compound & space group & case & theory & remark & result \\
\hline
Mg2Ir3Sn2 & R3m & - & ML-r²SCAN & - & 12 component of the elastic stiffness tensor in Voigt notation 115 GPa \\
IrTi3S6 & R-3 & neutral Ti vacancy, Ti-rich & ML-r²SCAN & - & change in net magnetic moment 0.02 Bohr magnetons \\
GaMnSbO4 & P2/m & - & ML-r²SCAN+U & - & predicted minimum direct band gap 1.82 eV \\
TiAl(101) on Ga2O3(100) (β-gallia structure) & - & - & ML-r²SCAN+rVV10 & this method failed a lab check & adhesion energy Wad (capped at twice the metal's surface energy) 1.34 J/m^2 \\
SbSi2 & C2/m & - & ML-r²SCAN+rVV10 & - & reflectivity (650 nm) 41.7 % \\
Ca2O2(SeO3) & Aem2 & - & ML-r²SCAN+rVV10 & - & vibrational zero-point energy 67.6 meV/atom \\
Ca3CdSe3S & Pm-3m & (211) slab & ML-r²SCAN+rVV10 & - & mean tensile surface stress (τ11 + τ22)/2 0.36 N/m \\
ReSc4Ge6 & I-42m & - & ML-r²SCAN & - & bulk modulus of elasticity 100 GPa \\